monolayer antimonene on Bi(0001)
functional: ML-r2SCAN+rVV10
unrelaxed work of separation: 0.31 J/m²

monolayer GaTe/Sc (10-10) interface
functional: ML-r2SCAN+rVV10
unrelaxed work of separation: 4.79 J/m²